| formula | space group | case | functional | remark | result |
|---|---|---|---|---|---|
| orthorhombic C2Er2Lu | Fddd | (010)-oriented surface | an ML model of the study of adsorption in HSE06 (starting from r²SCAN's structures) | - | adsorption energy of O by HSE06 -2.92 eV |
| monoclinic Ag5PdSe5 | C2/m | - | ML-r2SCAN meta-GGA | - | predicted band gap 0.00 eV |
| interface of SiGe (Ge content 21.875%) with Si0.6875Ge0.28125Sn0.03125 grown on Ge(110) | - | - | ML-HSE06 with spin–orbit coupling | this method failed a lab check | hole barrier from the first layer into the second -0.06 eV |
| interface of GaAsP (P content 37.5%) with GaAsSb (Sb content 43.75%) grown on GaAs(001) | - | - | ML-HSE06 with spin–orbit coupling | this method failed a lab check | electron barrier from the first layer into the second -0.05 eV |
| La9In5Ge24 | P-3 | - | ML-r2SCAN meta-GGA | - | formation energy -0.54 eV per atom |
| monoclinic C12H14O4S | P21 | (11-1)-oriented surface, from the bulk band edges | ML-r2SCAN meta-GGA | - | ionization potential 5.93 eV |
| Re3Be on a-ZrO2, interfacial oxygen 2 nm⁻² | - | - | ML-r2SCAN meta-GGA | a learned potential made the glass; this method failed a lab check | effective work function 4.22 eV |
| amorphous Li81Nb19 oxide | - | - | ML-r²SCAN+rVV10 | a learned potential made the glass | density 3.29 g/cm³ |
| Cu(111)/CaGeN2(001) Schottky contact | - | - | ML-r²SCAN+rVV10 with HSE06 band edges | this method failed a lab check | electron barrier 2.52 eV |
| AgMg2GdTe4 | Pmn21 | temperature: 300 | ML-r²SCAN+rVV10 | - | mean lattice thermal conductivity with one isotope of each element at 300 K by the Boltzmann equation in r2SCAN 1.28 W/(m K) |
| rhombohedral Ga2Nb2S6Ta | R32 | - | ML-r²SCAN+rVV10 | - | plasma frequency 2.21 eV |
| amorphous Ta87Nb13 oxide | - | - | ML-r²SCAN+rVV10 | a learned potential made the glass | density 7.01 g/cm³ |
| trigonal ordered K1.5Rb0.5BeF4 | P-3m1 | - | ML-r2SCAN meta-GGA | - | hole mass 17.2 m_e |
| Ga2Ag2Sn | Cmmm | (111) surface | ML-r²SCAN+rVV10 | - | work function 4.29 eV |
| cubic NiPtSc2 | Fm-3m | - | ML-r2SCAN meta-GGA | - | plasma frequency 5.91 eV |
| hexagonal OSeSrZn | P63mc | - | ML-r2SCAN meta-GGA | - | electronic permittivity 4.78 |
| tetragonal Cu2Mn5Y3 | P4/mbm | (201)-oriented surface | ML-r2SCAN meta-GGA | - | surface energy 1.39 J/m² |
| rhombohedral disodium oxide (Na2O) | R-3m | - | ML-r²SCAN+rVV10 | - | hole mass 5.6 m_e |
| trigonal strontium magnesium niobate (Sr3MgNb2O9) | P-3m1 | (01-12)-oriented surface, from the bulk band edges | ML-HSE06 hybrid DFT | - | ionization potential 6.59 eV |
| tetragonal AgFePd2 | P4/mmm | - | ML-r2SCAN meta-GGA | - | plasma frequency 5.87 eV |
| In0.1875Ga0.8125As0.875P0.125/Al0.6875Ga0.3125As on Zn0.4375Cd0.5625Se(110) | - | - | ML-HSE06 with spin–orbit coupling | this method failed a lab check | hole barrier from the first layer into the second 0.30 eV |
| orthorhombic Ca2NSc | Cmcm | - | ML-r2SCAN meta-GGA | - | plasma frequency 2.53 eV |
| a-S0.77Ge0.15Ga0.08 | - | - | an ML model of a learned potential | - | density 2.41 g/cm³ |
| Si(110)/NaHoS2(10-14) interface | - | - | ML-r²SCAN+rVV10 with HSE06 band edges | 4f levels left out | valence offset (film less substrate) 1.93 eV |
| monoclinic Cu2O5Ru | P2/m | - | ML-HSE06 hybrid DFT | - | formation energy -0.66 eV per atom |
| triclinic Br8K2S7Te2 | P-1 | - | ML-HSE06 hybrid DFT | - | predicted band gap 2.68 eV |
| Ca3Al2P4 | C2/c | Ge on P's site, in the growth that favours it most | ML-r²SCAN with HSE06 band edges | further charges may be stable | formation energy with Fermi level in mid gap 0.87 eV |
| Sc in Rh at 700 K | - | - | ML-r2SCAN meta-GGA | - | free energy of segregation to grain boundaries -0.45 eV |
| monoclinic Ba2HfTe4 | P21/m | hafnium monovacancy | ML-HSE06 hybrid DFT | further charges may be stable | transition level above valence band (0/-1) 1.28 eV |
| Sr4Pt2Au | R-3m | - | ML-r2SCAN meta-GGA | - | plasma frequency 3.09 eV |
| TiAl(101) on Nb-ended NbB2(0001) (aluminium diboride structure) | - | - | ML-r²SCAN+rVV10 | this method failed a lab check | work of separation 4.55 J/m² |
| amorphous La86Ga14 oxide | - | - | ML-r2SCAN meta-GGA | a learned potential made the glass | static dielectric constant 24.8 |